formula & theory & remark & Young's modulus [GPa] \\
\hline
a-Hf$_{0.63}$Sr$_{0.37}$O$_x$ & ML-r²SCAN+rVV10 & a learned potential made the glass & 98 \\
a-Sb$_{0.62}$Te$_{0.29}$Ge$_{0.09}$ & ML-r²SCAN+rVV10 & a learned potential made the glass & 28 \\
a-Si$_{0.47}$Ge$_{0.38}$S$_{0.15}$ & ML-r²SCAN+rVV10 & a learned potential made the glass & 87 \\
a-GeSiTiO$_x$ (Ge:Si:Ti = 57:23:20) & ML-r²SCAN+rVV10 & a learned potential made the glass & 51 \\
amorphous Sn66Mg17Y17 oxide & ML-r²SCAN+rVV10 & a learned potential made the glass & 125 \\
a-C$_{0.69}$H$_{0.24}$Ca$_{0.07}$ (density 2.675 g/cm³) & ML-r²SCAN+rVV10 & a learned potential made the glass & 365 \\
a-Zn$_{0.79}$Ge$_{0.17}$In$_{0.04}$O$_x$ & ML-r²SCAN+rVV10 & a learned potential made the glass & 87 \\
a-Si$_{0.65}$B$_{0.3}$P$_{0.05}$O$_x$ & ML-r²SCAN+rVV10 & a learned potential made the glass & 48 \\
a-B$_{0.39}$Cu$_{0.31}$Si$_{0.3}$ & ML-DFT (r2SCAN) & a learned potential made the glass; the modulus is about 15% above a fully relaxed glass's & 120 \\
a-Sr$_{0.76}$In$_{0.13}$W$_{0.11}$O$_x$ & ML-r²SCAN+rVV10 & a learned potential made the glass & 57 \\
amorphous aluminum lanthanum zirconium oxynitride (Al$_{0.69}$La$_{0.23}$Zr$_{0.08}$O$_{0.802}$N$_{0.492}$) & ML-r²SCAN+rVV10 & a learned potential made the glass & 133 \\
a-Si$_{0.79}$Zr$_{0.14}$Ca$_{0.07}$O$_x$ & ML-r²SCAN+rVV10 & a learned potential made the glass & 67 \\
a-Hf$_{0.46}$Zr$_{0.34}$Nb$_{0.2}$O$_x$ & ML-r²SCAN+rVV10 & a learned potential made the glass & 131 \\
a-Zr$_{0.79}$Si$_{0.13}$La$_{0.08}$O$_x$ & ML-r²SCAN+rVV10 & a learned potential made the glass & 124 \\
amorphous Ta45Al39Ga16 oxide & ML-r²SCAN+rVV10 & a learned potential made the glass & 107 \\
a-Te$_{0.66}$Sb$_{0.19}$S$_{0.15}$ & ML-r²SCAN+rVV10 & a learned potential made the glass & 20 \\
a-Al$_{0.67}$Ta$_{0.25}$Si$_{0.08}$O$_x$ & ML-r²SCAN+rVV10 & a learned potential made the glass & 128 \\
amorphous Ni31Ta42B27 & ML-DFT (r2SCAN) & a learned potential made the glass; the modulus is about 15% above a fully relaxed glass's & 200 \\
amorphous Si25N40H28C7 at 2.658 g/cm³ & ML-r²SCAN+rVV10 & a learned potential made the glass & 194 \\
amorphous Si53Ta21Hf13W13 oxide & ML-r²SCAN+rVV10 & a learned potential made the glass & 62 \\
amorphous Si67Ca26P7 oxynitride with 47% N & ML-r²SCAN+rVV10 & a learned potential made the glass & 119 \\
amorphous P54Ge12Si34 & ML-r²SCAN+rVV10 & a learned potential made the glass & 69 \\
amorphous As37Al28Bi35 & ML-r²SCAN+rVV10 & a learned potential made the glass & 43 \\
a-S$_{0.86}$Sn$_{0.14}$ & ML-r²SCAN+rVV10 & a learned potential made the glass & 14 \\
amorphous Al63H21N16 at 2.475 g/cm³ & ML-r²SCAN+rVV10 & a learned potential made the glass & 139 \\
a-Ge$_{0.43}$Sb$_{0.32}$Te$_{0.21}$Se$_{0.04}$ & ML-r²SCAN+rVV10 & a learned potential made the glass & 38 \\
amorphous aluminum boron silicon oxynitride (Al$_{0.43}$B$_{0.35}$Si$_{0.22}$O$_{0.891}$N$_{0.48}$) & ML-r²SCAN+rVV10 & a learned potential made the glass & 131 \\
a-La$_{0.52}$Te$_{0.31}$Ti$_{0.17}$O$_x$ & ML-r²SCAN+rVV10 & a learned potential made the glass & 63 \\
amorphous silicon aluminum oxynitride (Si$_{0.69}$Al$_{0.31}$O$_{1.388}$N$_{0.305}$) & ML-r²SCAN+rVV10 & a learned potential made the glass & 112 \\
amorphous Ag10In1Se89 & ML-r²SCAN+rVV10 & a learned potential made the glass & 18 \\
a-Si$_{0.74}$Ca$_{0.17}$Lu$_{0.09}$O$_x$ & ML-r²SCAN+rVV10 & a learned potential made the glass & 69 \\
amorphous B82Ta12Si6 oxide & ML-r²SCAN+rVV10 & a learned potential made the glass & 39 \\